Calculated results with some random noise added

At the approximate HSE06 level, Ga substituting for Sb and Zn on the Ga sublattice on neighbouring sites in zinc-blende GaSb shows a -1/-2 level relative to the VBM of 0.72 eV.
According to approximate HSE06, a Mg atom occupying an Al site paired with Zr at an Al site in α-Al2O3 [R-3c] has a thermodynamic charge transition level (0/-1) from the valence band of 6.5 eV.
According to approximate HSE06, the N_O substitutional defect and one Sr atom in place of a host Zr atom side by side in monoclinic ZrO2 [P21/c] has a transition level for +3/+2 relative to the VBM of 1.65 eV.
At the approximate HSE06 level, La on Hf's site next to Zr on Hf's site in monoclinic HfO2 [P21/c] shows a thermodynamic charge transition level (0/-1) from the valence band of 0.73 eV.
According to approximate HSE06, a complex of N at a site normally held by O and substitutional Zn on the Ga site at nearest-neighbour separation in InGaZnO4 [P2/m] (an ordered alloy) (remark: the host may rearrange around N_O–Zn_Ga(+4); N_O–Zn_Ga(+4) may not be converged; N_O–Zn_Ga(+3) may not be converged) has a transition level above valence band (+4/+3) of 0.53 eV.
At the approximate HSE06 level, a vacancy on the C site in diamond shows a ε(0/-1) − E_V of 2.19 eV.
According to approximate HSE06, the nearest-neighbour configuration of the As vacancy and Be on the Ga sublattice in zinc-blende GaAs [F-43m] (remark: the host may rearrange around Be_Ga–v_As(-2)) has a thermodynamic charge transition level (0/-2) from the valence band of 1.42 eV.
At the approximate HSE06 level, the nearest-neighbour configuration of one S atom in place of a host N atom and a vacancy on the Al sublattice in wurtzite AlN (remark: S_N–v_Al can rearrange into a lower defect) shows a -1/-2 level, VBM-referenced of 2.4 eV.
At the approximate HSE06 level, Mg on Si's site next to a vacancy of Si in 4H-SiC (remark: Mg_Si–v_Si(-1) can rearrange into a lower defect; the host may rearrange around Mg_Si–v_Si(-1); Mg_Si–v_Si(-2) can rearrange into a lower defect; Mg_Si–v_Si can rearrange into a lower defect) shows a ε(-1/-2) above the valence band maximum of 1.8 eV.
At the approximate HSE06 level, B on the Si sublattice directly beside La substituting for Hf in HfSiO4 [I41/amd] (remark: the host may rearrange around B_Si–La_Hf(+1)) shows a +1/0 charge-state transition energy above the VBM of 0.94 eV.
At the approximate HSE06 level, a complex of substitutional Pt on the Si site and Ge substituting for Si at nearest-neighbour separation in silicon shows a 0/-1 thermodynamic level (from VBM) of 0.64 eV.
According to approximate HSE06, a complex of gallium in place of one magnesium atom and a hydrogen interstitial in rock-salt MgO has a transition level above valence band (+2/0) of 3.96 eV.
According to approximate HSE06, Mo on In's site next to N on O's site in cubic In2O3 (remark: the host may rearrange around Mo_In–N_O(+4)) has a E(+4/+2) − E_VBM of 0.29 eV.
At the approximate HSE06 level, P on Si's site next to interstitial H in beta-Si3N4 (remark: some electrons of P_Si–H_i(-4) may be the host's own; P_Si–H_i(-4) may not be converged) shows a thermodynamic -2/-4 level above the valence band of 5.44 eV.
At the approximate HSE06 level, a single Hf atom replacing Y and the O monovacancy side by side in bixbyite Y2O3 (remark: at or just beyond a band edge in HSE06) shows a -2/-3 ionization level above the VBM of 5.98 eV.
At the approximate HSE06 level, a complex of Sr on the Hf sublattice and one La atom in place of a host Hf atom at nearest-neighbour separation in Hf0.5Zr0.5O2 in hafnia's polar orthorhombic form, with Hf and Zr in alternate (001) planes (remark: the host may rearrange around La_Hf–Sr_Hf(+1)) shows a transition level above valence band (+1/0) of 0 eV.